{"formula": "MnZr on amorphous HfO2", "xc": "ML-r2SCAN", "remark": "a learned potential made the glass; this method failed a lab check", "Φ_m,eff [eV]": 3.50}